Learned estimates of DFT results for materials that may not exist (not calculations).

ML-r2SCAN+rVV10 run on film of ScS(100) [Fm3̄m] on TiO₂(100) [P4₂/mnm] (remark: this method failed a lab check) finished: work of separation = 1.3 J/m²